Estimated by a model fitted to DFT

- β-Ga2O3, Sn substituting for Ga directly beside a single F interstitial: ML-predicted HSE06 binding energy (positive if they attract) (Sn_Ga(+1) + F_i(-1) → Sn_Ga–F_i(0)) 0.63 eV
- rhombohedral LaAlO3, substitutional N on the O sublattice paired with Zr in place of one Al atom: estimated HSE06 (remark: shallow levels aren't counted) thermodynamic charge transition level (+5/+4) from the valence band 0.37 eV
- HfO2 (Pca21), interstitial B atom, q = -3, polar orthorhombic: ML-estimated r2SCAN migration barrier 1.39 eV
- α-Al2O3, Mn on Al's site next to interstitial Co: surrogate HSE06 (remark: shallow levels aren't counted) energy of the +1/0 transition below the conduction band bottom 4.25 eV
- 4H-SiC, Co atom at an interstitial site next to a Ni interstitial: ML-predicted HSE06 (remark: shallow levels aren't counted) energy of the +2/+1 transition above the valence band top 0.59 eV
- β-Si3N4 (P63/m), C_N-Na_Si complex: surrogate HSE06 charge-conserving binding energy for C_N(+1) + Na_Si(0) → C_N–Na_Si(+1) 2.88 eV
- diamond, substitutional Be on the C site in the first coordination shell of an extra Co atom between lattice sites: ML-predicted HSE06 (remark: shallow levels aren't counted) position of the +1/0 level above the VBM 0.73 eV
- hexagonal La2O3, H_i-Mn_i complex: ML-HSE06 (remark: shallow levels aren't counted) energy of the +5/+4 transition above the valence band top 1.28 eV
- α-quartz SiO2, Be on Si's site next to N on O's site: ML-predicted HSE06 energy lowering upon pairing, Be_Si(-2) + N_O(0) → Be_Si–N_O(-2) -0.03 eV
- ZnTe (F-43m), +1 state of the Br_Te-V_Te pair, zinc-blende: ML-r2SCAN hopping barrier for long-range diffusion 1.93 eV
- zinc-blende GaP, 1NN complex of substitutional Ta on the Ga site with N occupying one P site: ML-HSE06 (remark: shallow levels aren't counted) +2/+1 transition level relative to the CBM (downward) 1.63 eV
- Hf0.5Zr0.5O2 in hafnia's polar orthorhombic form, with Hf and Zr in alternate (001) planes, C at a site normally held by Hf paired with an interstitial Be atom at nearest-neighbour distance: ML-predicted HSE06 binding energy (positive if they attract) (C_Hf(-3) + Be_i(0) → C_Hf–Be_i(-3)) 3.35 eV
- diamond cubic Si (Fd-3m), C_i defect as a nearest neighbour of the P-on-Si substitution: ML-estimated HSE06 binding energy for P_Si(+1) + C_i(-1) → P_Si–C_i(0) 0.86 eV
- monoclinic ZrO2, As occupying one Zr site and As substituting for O on neighbouring sites: ML-estimated HSE06 (remark: shallow levels aren't counted) ε(0/-2) above the valence band maximum 3.68 eV
- zircon-type ZrSiO4, Na-on-Zr substitution in the first coordination shell of Li on the Zr sublattice: ML-estimated HSE06 binding energy of the -4 complex -0.11 eV
- wurtzite GaN, Sr on Ga's site next to interstitial Ga: surrogate HSE06 (remark: shallow levels aren't counted) thermodynamic +2/0 level above the valence band 2.92 eV
- zinc-blende GaAs, Al_Ga-Ni_i complex: ML-predicted HSE06 binding energy of the +1 complex 0.05 eV
- wurtzite ZnO (P63mc), vacancy of Zn next to interstitial F: surrogate HSE06 (remark: shallow levels aren't counted) E_C − ε(-2/-3) 0.22 eV
- wurtzite AlN, Hf in place of one Al atom paired with Na at an Al site: ML-estimated HSE06 binding energy associated with Hf_Al(+1) + Na_Al(-2) → Hf_Al–Na_Al(-1) 1.23 eV
- SiGe, Cr interstitial in the -1 charge state, ordered zinc-blende: estimated r2SCAN activation energy for migration 0.76 eV
- Sc2O3 (Ia-3), Na_Sc bound to a nearest-neighbour Sc vacancy, q = -5, bixbyite: ML-estimated HSE06 diffusion barrier 2.36 eV
- CaF2 (Fm-3m), C interstitial paired with the Sr-on-Ca substitution at nearest-neighbour distance: ML-estimated HSE06 binding energy (Fermi level at the conduction band's bottom) 0.18 eV
- bixbyite In2O3, Co_i-O_i complex: ML-predicted HSE06 binding energy evaluated at mid-gap 0.44 eV
- cubic BN, Si at a B site paired with W on the B site: ML-estimated HSE06 binding energy (attraction positive) for Si_B(+1) + W_B(0) → Si_B–W_B(+1) 0.38 eV